Surrogate-model predictions

Al(100)/TiO2(101) [I41/amd] interface / ML-r²SCAN+rVV10 (remark: this method failed a lab check: work of separation) / ideal work of separation 0.95 J m-2
Cs(111)/Cr2O3(0001) interface / ML-r²SCAN+rVV10 (remark: this method failed a lab check: work of separation) / ideal work of separation 1.52 J m-2
Fm-3m PtSn2(111) on P63/mmc CuS(0001) / ML-r²SCAN+rVV10 / ideal work of separation 1.08 J m-2
TbMg(111)/YB2(10-11) interface / ML-r²SCAN+rVV10 / ideal work of separation 2.25 J m-2
Hf3AlN(001)/Co2FeGa(100) interface / ML-r²SCAN+rVV10 / ideal work of separation 4.42 J m-2
BiTi8O7(010)/Co2FeAl(100) interface / ML-r²SCAN+rVV10 / ideal work of separation 3.29 J m-2
V6Si5(011)/cubic GeTe(111) interface / ML-r²SCAN+rVV10 (remark: this method failed a lab check: work of separation) / ideal work of separation 1.77 J m-2
RbSmO2(0001)/Te(10-10) interface / ML-r²SCAN+rVV10 / ideal work of separation 0.43 J m-2
Pt2Si(101)/SrH2(100) interface / ML-r²SCAN+rVV10 (remark: this method failed a lab check: work of separation) / ideal work of separation 2.13 J m-2
TiGa3(112)/InPO4(010) interface / ML-r²SCAN+rVV10 (remark: this method failed a lab check: work of separation) / ideal work of separation 1.28 J m-2
Nb3Si2(110)/Te2O5(001) interface / ML-r²SCAN+rVV10 (remark: this method failed a lab check: work of separation) / ideal work of separation 2.73 J m-2
interface between La(001) and Al-terminated Ta2AlC(0001) / ML-r²SCAN+rVV10 (remark: this method has passed no lab check, and failed one on pairs that react) / ideal work of separation 2.32 J m-2
InGaP2(112) [zincblende (110)]/ZnSnP2(110) interface / ML-r²SCAN+rVV10 / ideal work of separation 1.86 J m-2
P63/m Nb3Se4(10-10) on R-3m CdCN2(01-12) / ML-r²SCAN+rVV10 (remark: this method failed a lab check: work of separation) / ideal work of separation 1.12 J m-2
InF3(0001)/TlAgTe(001) interface / ML-r²SCAN+rVV10 / ideal work of separation 0.48 J m-2
VB(001)/Xe(111) interface / ML-r²SCAN+rVV10 (remark: this method failed a lab check: work of separation) / ideal work of separation 0.26 J m-2
Pm-3m HoTl(100) on P63/mmc MoTe2(0001) / ML-r²SCAN+rVV10 (remark: this method failed a lab check: work of separation) / ideal work of separation 1.39 J m-2
LiI(110)/CdSnP2(101) interface / ML-r²SCAN+rVV10 / ideal work of separation 0.43 J m-2
I4/mmm NbPd3(112) on P41212 TeO2(100) / ML-r²SCAN+rVV10 (remark: this method failed a lab check: work of separation) / ideal work of separation 2 J m-2
YB2(10-11)/Nb4N5(001) interface / ML-r²SCAN+rVV10 / ideal work of separation 2.48 J m-2
Ti5Al2C3(0001)/La2BiO2(103) interface / ML-r²SCAN+rVV10 / ideal work of separation 2.47 J m-2
TiRu(100)/Ge(100) interface / ML-r²SCAN+rVV10 (remark: this method failed a lab check: work of separation) / ideal work of separation 3.48 J m-2
Mo(110) on NaF(110) (rock salt structure) / ML-r²SCAN+rVV10 (remark: this method failed a lab check: a work of adhesion's change between two substrates) / ideal work of separation 0.63 J m-2
TaO2(100)/LaOF(001) interface / ML-r²SCAN+rVV10 (remark: this method failed a lab check: work of separation) / ideal work of separation 1.86 J m-2